crystal  symmetry  functional  remark  estimated band gap Eg [eV]
Tm2Np2In2Te5  R-3m  ML-DFT-HSE06  4f levels left out  0.11